Machine-learning estimates, not calculations

With estimated r2SCAN+rVV10, we obtain for Cmcm HfSi2(010) on P42/n Zr3Si(100) an ideal work of separation of 3.4 J/m². With estimated r2SCAN+rVV10, we obtain for tetragonal ZrAl₃(001) covered by fcc Pd(111) an ideal work of separation of 4.86 J/m². With estimated r2SCAN+rVV10, we obtain for tetragonal Mo₅Si₃(100) covered by hexagonal Zr(101̄0) an ideal work of separation of 4.37 J/m². With estimated r2SCAN+rVV10, we obtain for orthorhombic CaSc₂O₄(001) covered by trigonal TiTe₂(0001) (remark: this method failed a lab check: work of separation) an ideal work of separation of 0.44 J/m². Calculations on brownmillerite-type Ca₂Al₂O₅(010) covered by B2 HoMg(110) with estimated r2SCAN+rVV10 (remark: this method failed a lab check: work of separation) yield an ideal work of separation of 2.19 J/m². Calculations on orthorhombic KAuO₂(011) covered by monoclinic TiS₃(101̄) with estimated r2SCAN+rVV10 yield an ideal work of separation of 0.48 J/m². With estimated r2SCAN+rVV10, we obtain for hexagonal BeO(112̄0) covered by AuCu3-type TmIn₃(100) (remark: this method failed a lab check: work of separation) an ideal work of separation of 0.95 J/m². With estimated r2SCAN+rVV10, we obtain for Pnma MoO3(100) on P4/nmm LaCuOSe(100) an ideal work of separation of 0.65 J/m².